{"formula": "interface between tungsten diboride and silicon (001)", "xc": "ML-r²SCAN with HSE06 band edges", "remark": "this method failed a lab check", "n-type barrier height [eV]": 0.5}
{"formula": "interface between MoIr3 and boron arsenide (001)", "xc": "ML-r²SCAN with HSE06 band edges", "remark": "this method failed a lab check", "n-type barrier height [eV]": 1.3}
{"formula": "interface between titanium monoselenide and c-BN (001)", "xc": "ML-r²SCAN with HSE06 band edges", "remark": "this method failed a lab check", "n-type barrier height [eV]": 3.2}
{"formula": "interface between titanium and 4H-SiC (000-1)", "xc": "ML-r²SCAN with HSE06 band edges", "remark": "this method failed a lab check", "n-type barrier height [eV]": 0.7}
{"formula": "V on SiGe(110)", "xc": "ML-r²SCAN with HSE06 band edges", "remark": "this method failed a lab check", "n-type barrier height [eV]": 0.6}
{"formula": "interface between yttrium dihydride and 4H-SiC (0001)", "xc": "ML-r²SCAN with HSE06 band edges", "remark": "this method failed a lab check", "n-type barrier height [eV]": 0.9}
{"formula": "TiIr on β-Ga2O3(001)", "xc": "ML-r²SCAN with HSE06 band edges", "remark": "this method failed a lab check", "n-type barrier height [eV]": 0.0}
{"formula": "interface between Hf5Si3 and silicon (111), with Be segregation", "xc": "ML-r²SCAN with HSE06 band edges", "remark": "this method failed a lab check", "n-type barrier height [eV]": 0.5}
{"formula": "interface between erbium monosilicide and β-Ga2O3 (001)", "xc": "ML-r²SCAN with HSE06 band edges", "remark": "this method failed a lab check; 4f levels left out", "n-type barrier height [eV]": -0.1}
{"formula": "interface between osmium diboride and silicon (001), with W segregation", "xc": "ML-r²SCAN with HSE06 band edges", "remark": "this method failed a lab check", "n-type barrier height [eV]": 0.5}
{"formula": "VGe2 on GaN(000-1)", "xc": "ML-r²SCAN with HSE06 band edges", "remark": "this method failed a lab check", "n-type barrier height [eV]": 0.7}
{"formula": "interface between Ni3Ge and 3C-SiC (001)", "xc": "ML-r²SCAN with HSE06 band edges", "remark": "this method failed a lab check", "n-type barrier height [eV]": 0.7}
{"formula": "interface between CrPt3 and α-Ga2O3 (0001)", "xc": "ML-r²SCAN with HSE06 band edges", "remark": "this method failed a lab check", "n-type barrier height [eV]": 1.3}
{"formula": "interface between molybdenum sesquisulfide and AlGaN2 (000-1)", "xc": "ML-r²SCAN with HSE06 band edges", "remark": "this method failed a lab check", "n-type barrier height [eV]": 2.9}
{"formula": "interface between Ta3Au and aluminum nitride (10-10)", "xc": "ML-r²SCAN with HSE06 band edges", "remark": "this method failed a lab check", "n-type barrier height [eV]": 2.6}
{"formula": "interface between VPt and In2AsP (001)", "xc": "ML-r²SCAN with HSE06 band edges", "remark": "this method failed a lab check", "n-type barrier height [eV]": 0.1}